Machine-learning estimates, not calculations

According to estimated HSE, the fluorine–hafnium complex (F_O–Hf_Zn) in wurtzite zinc oxide (space group P63mc) has a binding energy of the complex (EF = Ev + Eg/2, positive if bound) of -1.19 eV.

According to ML-estimated HSE, the hafnium–molybdenum complex (Hf_Al–Mo_Al) in theta-alumina (space group C2/m) has a binding energy of the complex (Hf_Al (q = -1) + Mo_Al (q = -1) ⇌ (Hf_Al–Mo_Al) (q = -2), positive if bound) of 0.91 eV.

At the ML-estimated HSE level, the selenium–sodium complex (Se_Si–Na_i) in diamond cubic silicon (remark: shallow levels aren't counted) shows a (+2/+1) CTL above the VBM of 0.21 eV.

According to ML-estimated HSE, Be on Si's site next to Li on Si's site in 4H-SiC (space group P63mc) (remark: shallow levels aren't counted) has a (+1/0) CTL above the VBM of 0.08 eV.